crystal  space group  case  theory  remark  result
NiZrSnO6  P6322, no. 182  temperature: 300  ML-r2SCAN  -  lattice contribution to the thermal conductivity at room temperature (directional average, single isotope per element, r2SCAN + BTE) 12.3 W m⁻¹ K⁻¹
SrAu4Zn  P-6m2, no. 187  -  ML-r2SCAN  -  intrinsic resistivity at 300 K 16.5 uOhm cm
BaB2C9N2F10  C2, no. 5  -  ML-r²SCAN+rVV10  -  effective mass (holes) 4.5 m0
Bi2Te3  R-3m  C on Te's site  ML-HSE06  further charges may be stable  (0/-) acceptor level above the valence band 0.25 eV
Ge2WO5  Immm, no. 71  (0 0 1) slab  ML-r2SCAN  -  ionization energy 5.77 eV
CdAu2SiS4  P-4, no. 81  (1 0 0) slab  ML-r2SCAN  -  E_surf 0.25 J m-2
amorphous Zr55Ti19Si16B10 oxide  -  -  ML-r²SCAN with HSE06's shift  a learned potential made the glass; this method failed a lab check  estimated optical gap E_opt from Tauc extrapolation 4.47 eV
BaSiN2  I-42d, no. 122  -  ML-r²SCAN+rVV10  -  ΔHf -1.33 eV atom⁻¹
Nb2SnSe6 bilayer  -  -  ML-r²SCAN+rVV10  this method failed a lab check  interfacial work of separation 0.329 J m-2
CdMgSe (Cd content 87.5%)/In0.875Ga0.125As0.3125P0.6875 heterojunction on InP(001)  -  -  ML-HSE06 + spin-orbit coupling  this method failed a lab check  valence band offset (Cd0.875Mg0.125Se relative to In0.875Ga0.125As0.3125P0.6875) -0.54 eV
amorphous B-In-O (cation ratio B:In = 70:30)  -  -  ML-r2SCAN  a learned potential made the glass  static relative permittivity εr 7.5
WMnBi2O8  P-3m1  -  ML-HSE06  -  estimated energy gap 2.17 eV